hexagonal TaB2(10-11) on a cubic LaP(100) substrate | ML-r2SCAN+rVV10 (remark: this method failed a lab check) | W_sep: 1.50 J/m²
P-3m1 SrMg2Bi2(0001) on Fd-3m LiZn(111) | ML-r2SCAN+rVV10 (remark: this method failed a lab check) | W_sep: 1.11 J/m²
δ-Ni2Si(001) on a tetragonal Cu2ZnSiTe4(001) substrate | ML-r2SCAN+rVV10 (remark: this method failed a lab check) | W_sep: 1.54 J/m²
β-WP2(021) on an α-SrUO4(01-12) substrate | ML-r2SCAN+rVV10 (remark: this method failed a lab check) | W_sep: 1.04 J/m²
orthorhombic InBr(010) on a monoclinic Cu2SnS3(010) substrate | ML-r2SCAN+rVV10 (remark: this method failed a lab check) | W_sep: 0.49 J/m²
tetragonal Si3Ge(112) [diamond structure (110)] on an orthorhombic MgSiN2(100) substrate | ML-r2SCAN+rVV10 (remark: this method failed a lab check) | W_sep: 2.23 J/m²
tetragonal ZrO2(001) on an enargite Cu3AsS4(110) substrate | ML-r2SCAN+rVV10 (remark: this method failed a lab check) | W_sep: 0.49 J/m²
bcc Na(110) on a TiSi2(111) [Fddd] substrate | ML-r2SCAN+rVV10 (remark: this method failed a lab check) | W_sep: 1.16 J/m²
I41md TaAs(103) on Ia-3 Lu2O3(100) | ML-r2SCAN+rVV10 (remark: this method failed a lab check) | W_sep: 1.35 J/m²
cubic RbF(100) on an orthorhombic BaPdS2(010) substrate, lattice match 2 | ML-r2SCAN+rVV10 (remark: this method failed a lab check) | W_sep: 0.44 J/m²
cubic Cu3Au(111) on a cubic LaZn(111) substrate | ML-r2SCAN+rVV10 (remark: this method failed a lab check) | W_sep: 2.56 J/m²
hexagonal Mg(0001) on a bcc W(100) substrate | ML-r2SCAN+rVV10 (remark: this method failed a lab check) | W_sep: 3.02 J/m²
P63/mmc Ti2AlC(0001) on R-3m ScAlCO(01-12) | ML-r2SCAN+rVV10 (remark: this method failed a lab check) | W_sep: 2.59 J/m²
orthorhombic Nb3B4(001) on a tetragonal CuAl2(110) substrate | ML-r2SCAN+rVV10 (remark: this method failed a lab check) | W_sep: 3.74 J/m²
P-3m1 Ge2As2Te5(0001) on Pbcm CaNb2O4(100) | ML-r2SCAN+rVV10 (remark: this method failed a lab check) | W_sep: 0.89 J/m²
P63/mmc Mg(10-10) on Pnma IrGe(001) | ML-r2SCAN+rVV10 (remark: this method failed a lab check) | W_sep: 2.46 J/m²
γ′-Cu3Al(001) on a hexagonal CuS(0001) substrate | ML-r2SCAN+rVV10 (remark: this method failed a lab check) | W_sep: 1.84 J/m²
WC-type MoP(10-11) on a fcc Cu(111) substrate | ML-r2SCAN+rVV10 (remark: this method failed a lab check) | W_sep: 3.23 J/m²
cubic Rb2S(110) on a zircon-type YVO4(100) substrate | ML-r2SCAN+rVV10 (remark: this method failed a lab check) | W_sep: 0.69 J/m²
Cmcm NiB(010) on Pa-3 PdAs2(100) | ML-r2SCAN+rVV10 (remark: this method failed a lab check) | W_sep: 1.76 J/m²
orthorhombic Ge2ON2(110) on a hexagonal WSe2(0001) substrate, lattice match 2 | ML-r2SCAN+rVV10 (remark: this method failed a lab check) | W_sep: 0.34 J/m²
I41/amd Zr9S2(001) on P21/c Ba2Bi2O5(10-1) | ML-r2SCAN+rVV10 (remark: this method failed a lab check) | W_sep: 3.38 J/m²
orthorhombic NiSi(111) on a spinel MgSc2S4(110) substrate, lattice match 2 | ML-r2SCAN+rVV10 (remark: this method failed a lab check) | W_sep: 1.23 J/m²
P4/mmm TiAl(101) on Pm-3m LiTl(110) | ML-r2SCAN+rVV10 (remark: this method failed a lab check) | W_sep: 1.91 J/m²